- β-Ga2O3/β-Ga0.5Al1.5O3 heterojunction (substrate: β-Ga2O3(010)): an ML model of a dielectric-dependent hybrid with spin–orbit coupling (remark: this method failed a lab check) valence-band offset (first layer minus the second layer) 0.13 eV
- Au4Ba3Sb4 (20-1) surface (C2/m, no. 12): ML-r2SCAN+rVV10 workfunction 3.17 eV
- Au(111)/La2O2Se(0001) Schottky contact, fit 3: ML-r2SCAN+rVV10 with HSE06 band edges (remark: this method failed a lab check) barrier height ΦBn 2.28 eV
- Re-doped Pd at 750 K: ML-r²SCAN segregation free energy at grain boundaries (ΔF_seg) -0.16 eV
- Sr3EuSe4 (Cmmm): ML-HSE predicted electronic band gap 1.87 eV
- Pnma PbBr2(001) on Pnma SrTa2O6(100): ML-r2SCAN+rVV10 with HSE06 band edges valence-band offset (film minus the substrate) 1.48 eV
- Cu3Au(111)/quartz-type GeO2(0001) stack: ML-r2SCAN+rVV10 with HSE06 band edges barrier height ΦBn 0.52 eV
- Ba2CaZrNb2P3Pd16 (P-4m2, no. 115): ML-r²SCAN ħω_p 2.63 eV
- In7Cr4Si4As2 (P-6m2, no. 187): ML-r²SCAN modulus of rigidity (G) 32.0 GPa
- ZrSc2CaO6 (10-14) surface (R3, no. 146), from the bulk band edges: ML-HSE ionisation energy 7.42 eV
- Zr3O (10-12) surface (P63/mmc, no. 194): ML-r²SCAN specific surface energy 1.83 J m-2
- Ga2Cd7Zn7S17 (0001) surface (P-31c, no. 163), from the bulk band edges: ML-r²SCAN ionisation energy 6.09 eV